Within ML-HSE06+SOC, the InGaP (6.25% In)/InGaP (31.25% In) interface, strained to GaAs (001) (remark: this method failed a lab check) is found to have a hole barrier from the first layer into the second of 0.10 eV.

Within ML-DFT (r2SCAN), Ir-doped Ru at 850 K is found to have a free energy of segregation to grain boundaries of -0.15 eV.

Within an ML model of a learned potential, Ga18Ge11As44Te27 glass (at.%) is found to have a density of 5.03 g/cm³.

Within ML-DFT (r2SCAN), a dilute Ga solute in Pt [Fm-3m] is found to have a heat of solution from its element of -1.84 eV.

Within ML-r²SCAN+rVV10, LaHf3Sn2WN3 [P4/mmm] is found to have a formation energy of -1.20 eV per atom.

Within ML-DFT (r2SCAN), Ta2Tc5Ge2 [I4/mmm, tetragonal] is found to have a shear modulus of 120 GPa.

Within ML-r²SCAN+U on a learned potential's paths, phosphorus diffusing interstitially in MnFe3V2(PO4)6 [P1, triclinic] (ion charge: 2, path: the easiest) is found to have a migration barrier of 1.33 eV.

C12H12RhO6 [P21/c, monoclinic] was studied in ML-r²SCAN+rVV10, where its mean electron effective mass equals 9.0 electron masses.

Within ML-DFT (r2SCAN), CrIr4Ga3 [P1, triclinic] is found to have a shear modulus of 85 GPa.

MgPd4Si3 [Pmma, orthorhombic] was studied in ML-DFT (r2SCAN), where its plasma frequency equals 4.28 eV.

a La3Ta/a-SiO2 gate stack was studied in ML-DFT (r2SCAN) (remark: a learned potential made the glass), where its unrelaxed work of separation equals 2.82 J/m².

Within ML-r²SCAN+rVV10 with HSE06 band edges, F-43m SiGe(110) on Pn-3m Cu2O(111) is found to have a valence offset (film less substrate) of 0.95 eV.